Estimated by a model fitted to DFT

Crystal & Functional & Work of separation [J/m²] \\
\hline
ScPd$_3$(111) on LaPt$_2$(111) & ML-predicted r2SCAN+rVV10 & 3.34 \\